## monolayer ZrNCl on W(100)
ML-r²SCAN+rVV10 with HSE06 band edges results
remark: this method failed a lab check
Φ_Bn: -0.19 eV

## Zr2Se2SO [R-3m]
ML-r²SCAN+rVV10 results
electron effective mass: 0.69 mₑ

## crystalline W3Lu on amorphous ZrO2
ML-DFT (r2SCAN) results
remark: a learned potential made the glass; this method failed a lab check
effective workfunction Φ_eff: 3.67 eV

## La2Pd2In [Cmmm]
ML-DFT (r2SCAN) results
estimated band-gap energy: 0.00 eV

## Hf2Cr3Ru [R-3m], (21-31) surface plane
ML-DFT (r2SCAN) results
E_vac − E_F: 3.71 eV

## Ba3Ga2Al4 [P-6m2]
ML-DFT (r2SCAN) results
modulus of rigidity: 27.6 GPa

## amorphous B0.524C0.476:H (18 at.% H, ρ = 2.484 g/cm³)
ML-r²SCAN+rVV10 results
remark: a learned potential made the glass
energy of formation: 0.33 eV atom⁻¹

## Ti3BeB5 [R32]
ML-DFT-PBEsol results
ρ(300 K): 6.6 micro-ohm cm